Rough figures, taken from calculations and perturbed at random

formula, symmetry, case, functional, remark, result
SiC, P63mc, "As_Si–V_Si pair carrying total charge +1, 4H", approximate r2SCAN, "The program warned of excitonic_instability at the lowest form or on the highest hop, so an electronic state may not be the lowest; At the highest saddle the closed shell isn't the lowest electronic state; If the spin changes on the way, to 2 unpaired electrons, the barrier in r2SCAN could be as low as 5.51 eV", kinetic barrier to long-range diffusion (at least along [1 2 0]) 6.31 eV
α-Al2O3, -, nearest-neighbor pair of Zn at an Al site and C at an Al site, approximate HSE06, -, energy released by the reaction C_Al(+2) + Zn_Al(+1) → C_Al–Zn_Al(+3) 0.46 eV
wurtzite GaN, P63mc, Be on Ga's site next to Mn on Ga's site, approximate HSE06, -, binding energy (positive if they attract) (between neutral defects) 0.96 eV
zinc-blende ZnS, -, Al occupying one Zn site immediately neighbouring the V_S defect, approximate HSE06, -, binding energy of the pair in charge state +1 -0.07 eV
monoclinic ZrO2, -, La atom occupying a Zr site next to Ta at a Zr site, approximate HSE06, -, reaction energy gain for La_Zr(0) + Ta_Zr(+1) → La_Zr–Ta_Zr(+1) 0.04 eV
polar orthorhombic HfO2, Pca21, Si substituting for Hf and a vacancy left by a missing Hf atom side by side, approximate HSE06, the host may rearrange around Si_Hf–v_Hf(-2); v_Hf can rearrange into a lower defect, binding energy (positive if they attract) (Si_Hf(0) + v_Hf(-2) → Si_Hf–v_Hf(-2)) 1.63 eV
"Hf0.5Zr0.5O2 in hafnia's polar orthorhombic form, with Hf and Zr in alternate (001) planes", -, first-neighbour pair formed by one La atom in place of a host Zr atom and Mg on the Hf sublattice, approximate HSE06, the host may rearrange around La_Zr–Mg_Hf(-1); the host may rearrange around Mg_Hf(0), binding energy (positive if they attract) (La_Zr(-1) + Mg_Hf(0) → La_Zr–Mg_Hf(-1)) 1.57 eV
TiO2, -, "Co(i) carrying total charge +3, rutile", approximate r2SCAN, "1 of the search's elastic bands or relaxations gave no result, which could hide a lower path; The test that the top is a first-order saddle didn't settle; At the highest saddle the closed shell isn't the lowest electronic state; If the spin changes on the way, to 2 unpaired electrons, the barrier in r2SCAN could be as low as 1.09 eV; If the spin changes on the way, to 2 unpaired electrons, the barrier in HSE06 could be as low as 0.88 eV; If the spin changes on the way, to 4 unpaired electrons, the barrier in r2SCAN in the smaller cell could be as low as 1.37 eV", hopping barrier for long-range diffusion (along [0 0 1]) 2.21 eV
InGaZnO4, P2/m, "first-neighbour pair formed by Si at a site normally held by Ga and an extra F atom between lattice sites, an ordered alloy", approximate HSE06, Si_Ga–F_i can rearrange into a lower defect; F_i can rearrange into a lower defect, binding energy (positive if they attract) (Si_Ga(+1) + F_i(0) → Si_Ga–F_i(+1)) -0.13 eV
cuprite Cu2O, -, Zn substituting for Cu paired with interstitial H, approximate HSE06, -, neutral complex dissociation energy 0.63 eV
"zircon, ZrSiO4", -, Al on the Si sublattice paired with an empty O lattice site at nearest-neighbour distance, approximate HSE06, -, binding energy for all-neutral constituents 2.97 eV
hexagonal La2O3, -, empty O lattice site with the O monovacancy as its nearest neighbour, approximate HSE06, -, 0/-1 ionization level above the VBM 4.88 eV